Surrogate-model predictions

Fm-3m SnF3(110) covered by P6_3/mmc Ti(10-10) was studied in ML-r2SCAN+rVV10 (remark: this method failed a lab check: work of separation), where its work of separation equals 3.8 J/m².
Within ML-r2SCAN+rVV10, P-6m2 TaN(10-10) covered by Pmmn Ag3Sn(001) is found to have a work of separation of 1.1 J/m².
the Ru-terminated RuSi(111)–Li(110) interface was studied in ML-r2SCAN+rVV10 (remark: this method has passed no lab check, and failed one on pairs that react), where its work of separation equals 2.5 J/m².
Within ML-r2SCAN+rVV10, I-4 ZnAl2Se4(001) covered by F-43m GaAs(100) is found to have a work of separation of 1.8 J/m².